Machine-learning estimates, not calculations

| Formula | Symmetry | System | Method | Remark | Result |
|---|---|---|---|---|---|
| diamond cubic Si | Fd-3m | Te occupying one Si site paired with interstitial Cu at nearest-neighbour distance | ML-HSE06 | - | neutral binding energy 0.61 eV |
| rock-salt MgO | - | one Be atom in an interstitial position and the B_Mg substitutional defect side by side | surrogate HSE06 | shallow levels aren't counted | transition level for +1/0 relative to the VBM 5.91 eV |